Surrogate-model predictions

crystal	functional	remark	separation work [J m⁻²]
baddeleyite-type ZrO$_2$($\bar{1}$11)–Rh(001) interface	ML-predicted r²SCAN+rVV10	this method failed a lab check: a work of adhesion's change between two substrates	1.64